A fitted model's guesses for possibly hypothetical materials (not calculations)

Calculations on K2Cu2US4 (space group C2/m) with ML-DFT (r2SCAN) yield a mass density of 4.73 g/cc.
Calculations on KHSe2Cl2O4 (space group P21/m) with ML-r2SCAN+rVV10 yield a mass density of 2.94 g/cc.